Values estimated by a neural network for materials that may not exist (not first-principles results):

Compound & Theory & Remark & n-type barrier height [eV] \\
\hline
WGe$_{2}$/β-Ga$_{2}$O$_{3}$(001) Schottky contact & ML-r²SCAN with HSE06 band edges & this method failed a lab check & 0.8 \\